Estimates from a network trained on simulations for possibly hypothetical materials (not first-principles results):

With ML-r2SCAN meta-GGA, we obtain for lanthanum dissolved at low concentration in bcc Nb a heat of solution from its element of 2.02 eV.
With ML-r2SCAN meta-GGA, we obtain for triclinic Fr3Tl9HgBi2F20 [No. 1] an estimated band gap of 3.14 eV.